Estimated by a model fitted to DFT

compound, space group, system, functional, remark, result
3C-SiC, -, bismuth on the carbon site adjacent to vanadium on the silicon site, ML-predicted hybrid DFT (HSE06), shallow levels aren't counted, trap level Et − Ev (+/0) 1.43 eV
β-Si3N4, -, lanthanum-vacancy pair (La_Si–Va_Si), surrogate hybrid DFT (HSE06), shallow levels aren't counted, trap level Et − Ev (0/−) 1.47 eV
zinc-blende InP, F-43m, Ag on In's site next to Sr on In's site, ML-hybrid DFT (HSE06), shallow levels aren't counted, trap level Et − Ev (0/−) 0.21 eV
monoclinic ZrO2, P2_1/c, lanthanum-phosphorus pair (La_Zr–P_O), surrogate hybrid DFT (HSE06), shallow levels aren't counted, trap level Et − Ev (0/2−) 2.91 eV
c-In2O3, -, beryllium-fluorine pair (Be_In–F_i), ML-predicted hybrid DFT (HSE06), shallow levels aren't counted, trap level Et − Ev (0/−) 1.37 eV
diamond (C), -, vacancy-nitrogen pair (Va_C–N_i), surrogate hybrid DFT (HSE06), shallow levels aren't counted, trap level Et − Ev (−/2−) 4.64 eV
monoclinic HfO2, P21/c, La on Hf's site next to interstitial N, ML-hybrid DFT (HSE06), shallow levels aren't counted, trap level Et − Ev (3+/2+) 0.31 eV
α-Al2O3, R-3c, carbon-lithium pair (C_Al–Li_Al), ML-predicted hybrid DFT (HSE06), shallow levels aren't counted, trap level Et − Ev (3+/2+) 0.19 eV
wurtzite AlN, -, cadmium-oxygen pair (Cd_Al–O_i), estimated hybrid DFT (HSE06), shallow levels aren't counted, trap level Et − Ev (+/0) 0.44 eV
beta-Ga2O3, C2/m, Ag on Ga's site next to a vacancy of Ga, ML-hybrid DFT (HSE06), shallow levels aren't counted, trap level Et − Ev (2+/+) 0.43 eV
B3 AlAs, -, fluorine-oxygen pair (F_As–O_i), ML-predicted hybrid DFT (HSE06), shallow levels aren't counted, trap level Et − Ev (2+/0) 0.89 eV
hexagonal La2O3, P-3m1, C on O's site next to interstitial N, ML-estimated hybrid DFT (HSE06), shallow levels aren't counted, trap level Et − Ev (0/−) 3.47 eV
Si-I, -, hydrogen-sodium pair (H_i–Na_i), ML-estimated hybrid DFT (HSE06), shallow levels aren't counted, trap level Et − Ev (2+/0) 0.14 eV
wurtzite GaN, P6_3mc, selenium-nickel pair (Se_N–Ni_i), ML-hybrid DFT (HSE06), shallow levels aren't counted, trap level Et − Ev (3+/2+) 0.28 eV
HfZrO4, Pc, "iron-germanium pair (Fe_Zr–Ge_Zr), ordered mixed crystal", surrogate hybrid DFT (HSE06), shallow levels aren't counted, trap level Et − Ev (+/0) 0.9 eV
diamond-cubic Ge, Fd-3m, potassium-oxygen pair (K_Ge–O_i), ML-estimated hybrid DFT (HSE06), shallow levels aren't counted, trap level Et − Ev (+/0) 0.3 eV